Machine-learning estimates, not calculations

ML-predicted r2SCAN+rVV10 predicts that P-6m2 WN(10-10) on Pm-3n V3Si(100) has a work of separation of 3.46 J/m².

ML-predicted r2SCAN+rVV10 predicts that LaSe (100) (Fm-3m) with a SrTl (100) (Pm-3m) overlayer has a work of separation of 1.05 J/m².

ML-predicted r2SCAN+rVV10 predicts that Fm-3m LaTe(100) on I4/mmm Ba2ZnN2(101) (remark: this method failed a lab check: work of separation) has a work of separation of 0.45 J/m².

ML-predicted r2SCAN+rVV10 gives Mg2Ge (111) (Fm-3m) with a WSi2 (001) (I4/mmm) overlayer (remark: this method failed a lab check: work of separation) a work of separation of 1.46 J/m².